{"formula": "HgZrTi₂Sb₂", "sg": "I4mm, tetragonal", "xc": "ML-r²SCAN", "modulus of rigidity (G) [GPa]": 41.7}
{"formula": "ML WS₂ supported on graphite", "xc": "ML-r2SCAN+rVV10", "rigid work of separation [J m⁻²]": 0.34}
{"formula": "HgTi₂O₅", "sg": "C2/c, monoclinic", "xc": "ML-r2SCAN and HSE06", "static dielectric constant ε0": 34.8}
{"formula": "Rb₈Hf₁₀Ta₃Mn₆O₄₂", "sg": "P4₂nm, tetragonal", "xc": "ML-r2SCAN+rVV10", "estimated band-gap energy [eV]": 0.42}
{"formula": "Bi(0001)/BaO-terminated cubic perovskite-type BaZrO₃(001) interface", "xc": "ML-r2SCAN+rVV10 with HSE06 band edges", "n-SBH [eV]": 2.84}
{"formula": "KBrF", "sg": "I4/mmm", "case": "Fe on K's site", "xc": "ML-r2SCAN+rVV10 with HSE06 band edges", "remark": "further charges may be stable", "(0/−1) defect level above the top of the valence band [eV]": 3.64}
{"formula": "Ag₂LaAl", "sg": "Fm-3m, cubic", "case": "(110) facet", "xc": "ML-BEEF-vdW, on RPBE's structures", "H adsorption energy (BEEF-vdW) [eV]": -0.44}
{"formula": "cubic Ar(111) on a rhombohedral SbI₃(0001) substrate", "xc": "ML-r2SCAN+rVV10 with HSE06 band edges", "valence-band offset (Ar minus SbI₃) [eV]": -4.80}
{"formula": "Ba₃Y₂O₆", "sg": "I4/mmm, tetragonal", "xc": "ML-r2SCAN+rVV10", "me* [mₑ]": 0.88}
{"formula": "Rh₅In₄Al", "sg": "P2/m, monoclinic", "case": "(101) facet", "xc": "ML-r²SCAN", "work function [eV]": 4.57}
{"formula": "Ba24GaV7O40", "sg": "I-4m2", "case": "neutral V vacancy, V-rich", "xc": "ML-r2SCAN+U", "formation energy [eV]": 4.41}
{"formula": "Eu₃Hf₃Sb₄", "sg": "C2/m, monoclinic", "xc": "ML-r²SCAN", "plasma energy ħω_p [eV]": 1.50}
{"formula": "BaTiAs₂S₈", "sg": "P-4m2, tetragonal", "xc": "ML-HSE", "estimated band-gap energy [eV]": 2.06}
{"formula": "Li₂Hf₂IrPtAlSn", "sg": "Cc, monoclinic", "xc": "ML-r²SCAN", "formation enthalpy [eV atom⁻¹]": -0.89}
{"formula": "SrZnO₂", "sg": "P4/mmm, tetragonal", "xc": "ML-HSE", "estimated band-gap energy [eV]": 1.29}
{"formula": "CdB₂O₄", "sg": "P6₃, hexagonal", "case": "(11-20) facet", "xc": "ML-RPBE", "RPBE adsorption energy of H [eV]": 0.22}